Machine-learning estimates for materials that may not exist (not first-principles results):

## AlIn4AgSe8 [P-42m, No. 111], selenium-site vacancy (VSe)
ML-HSE06 hybrid DFT results
remark: further charges may be stable
(-/0) acceptor level above the valence band: 1.3 eV

## Cd3Zn6TeSe6S2 [P-1, No. 2], zinc-on-tellurium antisite (ZnTe)
ML-HSE06 hybrid DFT results
remark: further charges may be stable
(-/0) acceptor level above the valence band: 1.9 eV

## Cu3KTe2 [C2/m, No. 12], substitutional antimony impurity at the tellurium site (SbTe)
ML-r2SCAN with HSE06 band edges results
remark: further charges may be stable
(-/0) acceptor level above the valence band: 0.1 eV

## ordered Mg0.125Zn0.875Se [F-43m, No. 216], zinc-site vacancy (VZn)
ML-r2SCAN+rVV10 with HSE06 band edges results
remark: further charges may be stable
(-/0) acceptor level above the valence band: 0.7 eV

## InSe [C2/m, No. 12], substitutional oxygen impurity at the selenium site (OSe)
ML-r2SCAN+rVV10 with HSE06 band edges results
remark: further charges may be stable
(-/0) acceptor level above the valence band: 1.7 eV

## Hf3O3N2 [Cm, No. 8], nitrogen-site vacancy (VN)
ML-HSE06 hybrid DFT results
remark: further charges may be stable
(-/0) acceptor level above the valence band: 4.0 eV

## chalcopyrite BeSiP2, substitutional carbon impurity at the phosphorus site (CP)
ML-HSE06 hybrid DFT results
remark: further charges may be stable
(-/0) acceptor level above the valence band: 0.1 eV

## BaSr2O3 [Immm], N on O's site
ML-HSE06 hybrid DFT results
remark: further charges may be stable
(-/0) acceptor level above the valence band: 2.2 eV

## GeTa2O6 [P2_1/c, No. 14], substitutional nitrogen impurity at the germanium site (NGe)
ML-HSE06 hybrid DFT results
remark: further charges may be stable
(-/0) acceptor level above the valence band: 1.4 eV

## PdSe [P4_2/m, No. 84], palladium-site vacancy (VPd)
ML-HSE06 hybrid DFT results
remark: further charges may be stable
(-/0) acceptor level above the valence band: 0.4 eV

## InZnAgTe3 [Cm, No. 8], substitutional bismuth impurity at the indium site (BiIn)
ML-r2SCAN+rVV10 with HSE06 band edges results
remark: further charges may be stable
(-/0) acceptor level above the valence band: 0.9 eV

## Y4C6Se18 [P-1, No. 2], substitutional indium impurity at the selenium site (InSe)
ML-r2SCAN+rVV10 with HSE06 band edges results
remark: further charges may be stable
(-/0) acceptor level above the valence band: 1.5 eV

## ordered Sc0.125Al0.875N [Cm, No. 8], substitutional carbon impurity at the nitrogen site (CN)
ML-HSE06 hybrid DFT results
remark: further charges may be stable
(-/0) acceptor level above the valence band: 1.9 eV

## ThOSe [P4/nmm], Au on Th's site
ML-HSE06 hybrid DFT results
remark: further charges may be stable
(-/0) acceptor level above the valence band: 0.0 eV

## NaGeAs [P6_3mc, No. 186], sodium-site vacancy (VNa)
ML-r2SCAN+rVV10 with HSE06 band edges results
remark: further charges may be stable
(-/0) acceptor level above the valence band: 0.0 eV

## ZnCuAgSiTe4 [I-4, No. 82], substitutional tin impurity at the zinc site (SnZn)
ML-r2SCAN+rVV10 with HSE06 band edges results
remark: further charges may be stable
(-/0) acceptor level above the valence band: 1.0 eV